Neither calculated nor measured, every value below is a machine-learned model's estimate of what the named method would find. Some random noise has been added.

The entry for Br on F's site next to interstitial O in CaF2 (Fm-3m) records the estimated HSE06 E_bind (neutral pair from neutral constituents, positive if bound) as about 0.7 eV.
Our estimated HSE06 estimate of the pair dissociation energy (energy needed to split the neutral pair into isolated neutral defects) for substitutional Si on the Mo site adjacent to Te substituting for S in single-layer MoS<sub>2</sub> is 1.08 eV.
For Bi_Si–V_Si in 4H-silicon carbide, the binding energy E_b (energy released on pairing) for neutral defects expected from estimated HSE06 is 2.6 eV.
If you need the association energy for neutral pair from neutral constituents (positive = bound) for the (Cr_Zn–Scᵢ) defect complex in indium gallium zinc oxide (InGaZnO₄) (P2/m, #10, an ordered alloy), estimated HSE06 gives -1.0 eV.
Question: For a vacancy on the Se sublattice paired with the Nb_W substitutional defect at nearest-neighbour distance in single-layer WSe<sub>2</sub>, what is the pair binding strength (energy by which the neutral pair lies below its separate neutral constituents) in estimated HSE06? Answer: about 0.34 eV.
The E_bind for neutral pair from neutral constituents (> 0 is attractive) that estimated HSE06 assigns to a S dopant on a P site paired with a Se dopant on a P site (SP–SeP) in ZB indium phosphide is 0.5 eV.
Question: For interstitial Ag next to interstitial F in MgO (Fm-3m), what is the E_bind for neutral defects (energy cost of separating the pair) in estimated HSE06? Answer: 5.74 eV.
Turning to Bi on O's site next to interstitial C in cubic Y2O3 (Ia-3), the estimated HSE06 pairing energy (neutral pair from neutral constituents, > 0 is attractive) amounts to 1.10 eV.
Method: estimated HSE06; property: association energy (neutral pair from neutral constituents, isolated defects minus complex); structure: an Ag–B defect pair (Ag_Mg–Bᵢ) in magnesium oxide; value: 5.3 eV.
The value we adopt for the estimated HSE06 pair binding energy for neutral defects (> 0 is attractive) of the C_Sn–Ba_Sn center in rutile tin(IV) oxide is 2.13 eV.
Note that the estimated HSE06 binding energy (positive if they attract) (between neutral defects) for a complex of Pt substituting for Ca and C substituting for F in cubic calcium fluoride is about 7.9 eV.
